Approximate values: calculated results with some random noise added.

If you need the E_bind for neutral pair from neutral constituents (positive means attraction) for B on Si's site next to C on N's site in beta-Si3N4 (P63/m), approximate DFT-HSE06 gives 1.23 eV.
We report the approximate DFT-HSE06 transition level ε(−4/−3) measured from the VBM for V_Ga-Li_Zn in IGZO (InGaZnO4) (#10, ordered alloy structure) (remark: Li_Zn–v_Ga(-3) can rearrange into a lower defect; Li_Zn–v_Ga(-4) can rearrange into a lower defect; Li_Zn–v_Ga(-4) may not be converged; Li_Zn–v_Ga can rearrange into a lower defect) as 2.7 eV.
For Sc_Hf-La_Hf in HZO (HfZrO4) (#7, ordered alloy structure) (remark: the host may rearrange around La_Hf–Sc_Hf(0)), the E_bind for neutral pair from neutral constituents (positive means attraction) at the approximate DFT-HSE06 level of theory is 1.22 eV.
In approximate DFT-r2SCAN, the interface segregation energy with respect to a bulk-like site in GaAs associated with antimony occupying the arsenic site at the boundary between the In0.25Ga0.75As layer and the underlying GaAs(001) (at a coverage of 0.78 × 10¹⁴ atoms cm⁻²) is about -0.03 eV.
Turning to Sb_Si-Ge_Si in silicon (Si), the approximate DFT-r2SCAN energy of the lowest-lying structure found with net charge +1 and pair distance 3.85 Å, referenced to the closest pair amounts to 0.08 eV.
Within approximate HSE06 + SOC, the segregation energy with respect to a bulk site for P substituting for Si in atomic plane 2 of the interface between amorphous Ni0.50(Si,Ge)0.50 and Si0.5Ge0.5 (site 1, coordinated by 3 Ge and 1 Si, sample 4) comes to about -1.26 eV.
For the E_seg,min for a solid solution of zirconium in rhodium at a temperature of 550 K, the approximate DFT-r2SCAN value is -0.33 eV.
Approximate DFT-r2SCAN single-vacancy formation energy for Cr migration by the vacancy mechanism in Al (Fm-3m, fcc, on Al's site, paired with a vacancy of Al) (remark: The lowest form has the vacancy as far from the guest as the definition allows, so they may repel, and be kept together only by the definition): 0.7 eV.
